# Surrogate-model predictions for possibly hypothetical materials

Crystal	Symmetry	System	Functional	Remark	Result
a-Sb-Se-Te (21 at.% Se and 20 at.% Te, balance Sb)	-	-	ML-r2SCAN+rVV10	a learned potential made the glass	formation energy E_f -0.01 eV/atom
NaSm2FeO6	P21/c	-	ML-r2SCAN+U	-	enthalpy of formation -2.68 eV/atom
Cs3BiO	P31	interstitial H	an ML model of the study of a defect (r2SCAN+rVV10, against HSE06's band edges)	further charges may be stable	ΔHf of the defect at EF = E_VBM + Eg/2 in its most favorable growth limit 0.76 eV
ZrSiS–single-layer MoSe2 interface	-	-	ML-r2SCAN+rVV10	-	unrelaxed interfacial cleavage energy 0.30 J/m²